AgAlTe₂(101) contacted by VB(010) was studied in ML-r²SCAN+rVV10 with HSE06 band edges (remark: this method failed a lab check), where its n-SBH equals 1.04 eV.
Within ML-r²SCAN+rVV10 with HSE06 band edges, P63/mmc PtSn(10-11) on Fm-3m GeTe(111) (remark: this method failed a lab check) is found to have an n-SBH of 0.35 eV.
Within ML-r²SCAN+rVV10 with HSE06 band edges, Sr₄P₂O(001) contacted by NdMg₂(100) (remark: this method failed a lab check; 4f levels left out) is found to have an n-SBH of 0.16 eV.
Pm-3m LaZn(110) on R3m InSe(0001) was studied in ML-r²SCAN+rVV10 with HSE06 band edges (remark: this method failed a lab check), where its n-SBH equals 0.56 eV.
Within ML-r²SCAN+rVV10 with HSE06 band edges, Im-3m Fe(100) on P4/nmm NaMgAs(001) (remark: this method failed a lab check) is found to have an n-SBH of 0.04 eV.
Within ML-r²SCAN+rVV10 with HSE06 band edges, MgSe(110) (F4̄3m) contacted by TiC(100) (remark: this method failed a lab check) is found to have an n-SBH of 1.93 eV.
Within ML-r²SCAN+rVV10 with HSE06 band edges, Cmcm TaB(111) on F-43m ZnS(111)A, fit 3 (remark: this method failed a lab check) is found to have an n-SBH of 1.44 eV.
Bi₂OS₂(001) contacted by HfC(100) was studied in ML-r²SCAN+rVV10 with HSE06 band edges (remark: this method failed a lab check), where its n-SBH equals -0.23 eV.
SrAgP(101̄0) contacted by CuAl₂(101), fit 2 was studied in ML-r²SCAN+rVV10 with HSE06 band edges (remark: this method failed a lab check), where its n-SBH equals 0.96 eV.
Within ML-r²SCAN+rVV10 with HSE06 band edges, P21/c MoO2(10-1) on Fm-3m CsF(100) (remark: this method failed a lab check) is found to have an n-SBH of 5.02 eV.
Bi₂Se₃(0001) contacted by LiGa(111) was studied in ML-r²SCAN+rVV10 with HSE06 band edges (remark: this method failed a lab check), where its n-SBH equals -0.87 eV.
Within ML-r²SCAN+rVV10 with HSE06 band edges, SnS₂(0001) contacted by TiSi₂(111) (Fddd) (remark: this method failed a lab check) is found to have an n-SBH of 0.45 eV.
Within ML-r²SCAN+rVV10 with HSE06 band edges, BaO₂H₂(101̄) contacted by Au(111), fit 2 (remark: this method failed a lab check) is found to have an n-SBH of 4.09 eV.
NaCl(100) contacted by NiSi(001), fit 2 was studied in ML-r²SCAN+rVV10 with HSE06 band edges (remark: this method failed a lab check), where its n-SBH equals 2.49 eV.
Within ML-r²SCAN+rVV10 with HSE06 band edges, CrSi₂(101̄0) contacted by Ca(111) (remark: this method failed a lab check) is found to have an n-SBH of 1.12 eV.
Immm Ti3B4(001) on P63mc CdS(0001)B, fit 2 was studied in ML-r²SCAN+rVV10 with HSE06 band edges (remark: this method failed a lab check), where its n-SBH equals -0.03 eV.